ML-r²SCAN+rVV10 with HSE06 band edges gives the Mo(110)/BaF₂(111) interface an n-type Schottky barrier of 2.72 eV. ML-r²SCAN+rVV10 with HSE06 band edges predicts that the V(110)/Li₂SiO₃(100) interface has an n-type Schottky barrier of 1.98 eV. ML-r²SCAN+rVV10 with HSE06 band edges predicts that the Mo(110)/NaCl(110) interface has an n-type Schottky barrier of 1.84 eV. ML-r²SCAN+rVV10 with HSE06 band edges gives the Ti(0001)/4H-structured SiC(112̄0) interface an n-type Schottky barrier of 1.26 eV. ML-r²SCAN+rVV10 with HSE06 band edges gives the Rh(001)/Sb₂O₃(100) interface an n-type Schottky barrier of 1.60 eV. ML-r²SCAN+rVV10 with HSE06 band edges gives the Cu(001)/Y₂Si₂O₇(110) interface an n-type Schottky barrier of 2.38 eV. ML-r²SCAN+rVV10 with HSE06 band edges gives the Sn(100)/LiGaO₂(100) interface an n-type Schottky barrier of 1.62 eV. ML-r²SCAN+rVV10 with HSE06 band edges predicts that the TiN(001)/LaAlO₃(101̄4) interface has an n-type Schottky barrier of 0.77 eV. ML-r²SCAN+rVV10 with HSE06 band edges gives the Ba(110)/Sr-ended SrHfO₃(101) interface an n-type Schottky barrier of 1.21 eV. ML-r²SCAN+rVV10 with HSE06 band edges gives the Ag(001)/Sn-ended SrSnO₃(010) interface an n-type Schottky barrier of 0.96 eV. ML-r²SCAN+rVV10 with HSE06 band edges gives the La(111)/SnO(001) interface an n-type Schottky barrier of -0.35 eV. ML-r²SCAN+rVV10 with HSE06 band edges predicts that the Re(0001)/LiYF₄(101) interface has an n-type Schottky barrier of 4.19 eV. ML-r²SCAN+rVV10 with HSE06 band edges predicts that the Pd(001)/LaPO₄(010) interface has an n-type Schottky barrier of 4.20 eV. ML-r²SCAN+rVV10 with HSE06 band edges gives the Ag(111)/BaF₂(110) interface an n-type Schottky barrier of 4.21 eV. ML-r²SCAN+rVV10 with HSE06 band edges predicts that the Rh(001)/LaOBr(001) interface has an n-type Schottky barrier of 1.69 eV. ML-r²SCAN+rVV10 with HSE06 band edges predicts that the Pd(111)/MgO(001) interface has an n-type Schottky barrier of 4.13 eV.